Source of all values: a machine-learned model estimating the named method's output, not calculations or measurements. Some random noise has been added.

The ML-predicted r2SCAN prediction for the segregation energy (best interface site versus semiconductor bulk, negative values favour pile-up) of the Tl/Si(001) heterointerface hosting the Nb_i defect (remark: an idealized interface) is about -0.78 eV.
For the Co_i defect and one Pt atom in an interstitial position in adjacent positions in the GeO2 (P3121) lattice, we find the ML-predicted HSE06 binding energy (drop in energy from two distant neutral defects to one neutral pair) to be 2.33 eV.
For delafossite-type PtCoO2(11-20) coated with W(110), with B at an areal density of 13.9 nm^-2 at the boundary (remark: this method has passed no lab check, and failed one on pairs that react), we find the ML-predicted r2SCAN+rVV10 relaxed separation work (lower of the values for leaving the impurity on the film or on the substrate) to be 3.8 J/m2.
For the Au interstitial at the junction of CuTe and Si(001) (remark: an idealized interface), the interfacial dopant segregation energy expected from ML-predicted r2SCAN is -1.9 eV.
The ML-predicted r2SCAN functional places the best-site segregation energy for substitutional Al sitting between the MoB film and the SiGe(001) surface (remark: an idealized interface) at about -1.2 eV.
The short answer is that the ML-predicted HSE06 complex binding energy (sum of the two neutral formation energies minus that of the neutral pair) for SiGe, ordered as zinc blende (the real alloy is random) with the B interstitial sitting right next to one Li atom in place of a host Ge atom is 5.2 eV.
When AlAs (F-43m) containing the S_As substitutional defect and In on the Al sublattice as nearest neighbours is treated with ML-predicted HSE06, the binding energy (drop in energy from two distant neutral defects to one neutral pair) is 1.20 eV.
